ML-r2SCAN on a learned potential's paths predicts that interstitial W (W$_\text{i}$) diffusion in scandium tungsten arsenide ScW$_{2}$As [#225] (path: the easiest) has an activation barrier for hopping of 0.78 eV.
ML-r2SCAN meta-GGA gives the zirconium molybdenum germanide Zr$_{2}$MoGe$_{2}$ [#12] an E$_{form}$ of -0.68 eV atom⁻¹.